Formula & Space group & Case & Theory & Remark & Ionization energy [eV] \\
\hline
Bi₂MoO₅ (101) surface & I4/m & from the bulk band edges & ML-HSE06 & - & 4.59 \\
TlFeO(CO₃) & P2/c & (111) slab, from the bulk band edges & ML-HSE06 & - & 6.86 \\
Ba2YCl7 & P21/c & (001) surface, from the bulk band edges & ML-HSE06 & - & 7.57 \\
NdAs₃O₉ (100) surface & P2₁/m & from the bulk band edges & ML-r2SCAN & 4f levels left out & 8.41 \\
Ni₂InSeS₂ (010) surface & Cc & from the bulk band edges & ML-HSE06 & - & 6.00 \\
NdPaO4 & I41/amd & (110) surface, from the bulk band edges & ML-HSE06 & 4f levels left out & 6.87 \\
Sr3MnO5 & P21/m & (010) surface, from the bulk band edges & ML-HSE06 & - & 4.22 \\
Na2Ba3O4 & Ibam & (001) surface, from the bulk band edges & ML-HSE06 & - & 3.33 \\
Cs₂SiCl₅F (100) surface & I4mm & from the bulk band edges & ML-HSE06 & - & 7.14 \\
Ta₂PbS₄O₂ (10-10) surface & P6₃/mcm & from the bulk band edges & ML-r2SCAN & - & 5.89 \\
tetragonal strontium magnesium molybdate (101) surface & - & from the bulk band edges & ML-HSE06 & - & 5.14 \\
AlBr3 & C2/m & (110) surface, from the bulk band edges & ML-r²SCAN+rVV10 & - & 7.85 \\